These calculated values have been blurred a little, so none is exact

{"compound": "ZnS", "space_group": "F-43m", "system": "Mg migration by the vacancy mechanism, zinc-blende, on Zn's site, paired with a vacancy of Zn, charge -2", "method": "approximate HSE06", "kinetic barrier to long-range diffusion (in all three dimensions) [eV]": 0.98}
{"compound": "monoclinic HfO2", "system": "Sc_Hf-Zr_Hf pair", "method": "approximate HSE06", "binding energy (positive if they attract) (between neutral defects) [eV]": 0.12}
{"compound": "YF3", "space_group": "Pnma", "system": "interstitial K atoms in charge state +1, orthorhombic", "method": "approximate r2SCAN", "activation energy for migration (along [0 1 0]) [eV]": 0.42}
{"compound": "zinc-blende SiGe", "system": "first-neighbour pair formed by P substituting for Si and C substituting for Si, an ordered alloy", "method": "approximate HSE06", "remark": "C_Si–P_Si(+1) can rearrange into a lower defect; C_Si(0) can rearrange into a lower defect; P_Si(+1) can rearrange into a lower defect", "binding energy when E_F lies at the conduction band's bottom [eV]": -0.11}